At the ML-r2SCAN level, Mg4PtCa2 in R-3m shows a bulk modulus of 38 GPa.

At the ML-r2SCAN level, the (20-23) facet of AgHfRh2 intermetallic in P63/mmc shows a surface energy of 1.9 J/m².

According to ML-r2SCAN, Ti0.57Mg0.33Ba0.1O1.57 glass (remark: a learned potential made the glass) has a static dielectric constant of 20.

According to ML-r2SCAN, the yttrium iron oxide YFeO3 in Pcca (evaluated at temperature T = 300 K) has an isotopically pure lattice thermal conductivity of 7 W/(m K).

According to ML-HSE06 with spin–orbit coupling, the GaSb0.625As0.375/In0.0625Al0.5Ga0.4375As heterojunction, strained to InP (001) (remark: this method failed a lab check) has a hole barrier from the first layer into the second of 0.6 eV.

At the ML-r2SCAN+rVV10 level, Y2NI2Cl in Ibam (evaluated at temperature T = 300 K) shows an isotopically pure lattice thermal conductivity of 2.4 W/(m K).

At the ML-r2SCAN level, the (101) facet of sodium holmium sulfide NaHo2S3 in I4mm shows a work function of 2.4 eV.

According to ML-r2SCAN, RbClO2 in Cmcm has a mean electron effective mass of 1.1 electron masses.